Estimated by a model fitted to DFT

1. As2Se3(010) [P21/c]/CaCl2(010) [Pnnm] stack: ML-r2SCAN+rVV10 ideal work of separation (W_sep) 0.27 J/m^2
2. PtSi(100) [Pnma]/Ti2O(10-10) [P-3m1] stack: ML-r2SCAN+rVV10 ideal work of separation (W_sep) 4.35 J/m^2
3. P63/mmc Cd(0001) on P63/mmc Ru(0001): ML-r2SCAN+rVV10 ideal work of separation (W_sep) 2.73 J/m^2
4. P42/mnm CrO2(100) on P4/nbm BaAl2Te4(100): ML-r2SCAN+rVV10 (remark: this method failed a lab check: work of separation) ideal work of separation (W_sep) 0.54 J/m^2
5. TaRu(101) [P4/mmm]/MgSe2(100) [Pa-3] stack: ML-r2SCAN+rVV10 (remark: this method failed a lab check: work of separation) ideal work of separation (W_sep) 2.53 J/m^2
6. P-3m1 Co2AlSi2(0001) on I4/mmm Bi2O2Se(101): ML-r2SCAN+rVV10 (remark: this method failed a lab check: work of separation) ideal work of separation (W_sep) 1.08 J/m^2
7. Fe3Al2Si4(010) [Cmcm]/CaZn2As2(0001) [P-3m1] stack: ML-r2SCAN+rVV10 (remark: this method failed a lab check: work of separation) ideal work of separation (W_sep) 1.96 J/m^2
8. Cu15Si4(110) [I-43d]/Tc(10-11) [P63/mmc] stack: ML-r2SCAN+rVV10 ideal work of separation (W_sep) 4.55 J/m^2